Machine-learning estimates (not simulated directly):

ML-r2SCAN+rVV10 run on amorphous Sn0.42Zn0.31Ge0.27O1.69 (remark: a learned potential made the glass) finished: formation energy = -1.70 eV/atom
ML-r2SCAN with HSE06 band edges run on TaScO4 in Pnc2, no. 30, Mg_Sc center, at the defect's most favorable μ limit (remark: further charges may be stable) finished: energy of defect formation with the Fermi level at the gap centre = 0.08 eV
ML-HSE06 hybrid DFT run on InZn2AgTe4 in I-42m, no. 121, Sn_In center (remark: further charges may be stable) finished: trap level Et − Ev (+1/0) = 1.08 eV
ML-HSE06 hybrid DFT run on CoCeCsS3 in Cmcm, no. 63 finished: predicted E_gap = 1.55 eV
ML-r2SCAN+rVV10 run on CeAgKCl6 in P-31c, no. 163 finished: average electron effective mass = 48 m_0
ML-r2SCAN+rVV10 run on Si5Te3Se5O2 in P-1, no. 2 finished: average electron effective mass = 0.80 m_0
ML-r2SCAN meta-GGA run on amorphous Y64Si25Al11 oxide (remark: a learned potential made the glass) finished: predicted band gap including tail states = 4.40 eV
ML-HSE06 hybrid DFT run on HfSr4O6 (10-14) surface in R-3c, no. 167, from the bulk band edges finished: ionization potential (IP) = 4.44 eV
ML-r2SCAN with HSE06 band edges run on ZnGeP2 in I-42d, Co on Zn's site (remark: further charges may be stable) finished: trap level Et − Ev (+1/0) = 0.03 eV
ML-RPBE run on Os3Mo2 in P4/mbm, (101) surface finished: DFT (RPBE) adsorption energy for O* = -0.98 eV
ML-HSE06 hybrid DFT run on KSe2 in C2/c, no. 15 finished: predicted E_gap = 1.34 eV
ML-r2SCAN+U run on Ni2MgSe3 (011) surface in Immm, no. 71, from the bulk band edges finished: ionization potential (IP) = 5.49 eV
ML-PBE0 run on C3H3InO6 in P63, no. 173 finished: clamped-ion dielectric permittivity ε(∞) = 2.41
an ML model of a learned potential run on amorphous Sb53Mg17Al16La14 oxide finished: density = 4.57 g/cm³
ML-r2SCAN meta-GGA run on fcc Zn, dilute Hf dopant finished: enthalpy of solution from the pure element = -0.21 eV
ML-r2SCAN+rVV10 run on Fm-3m CaSe(100) on P63/mmc AgCoO2(0001) (remark: this method failed a lab check) finished: work of separation per unit area = 1.16 J/m^2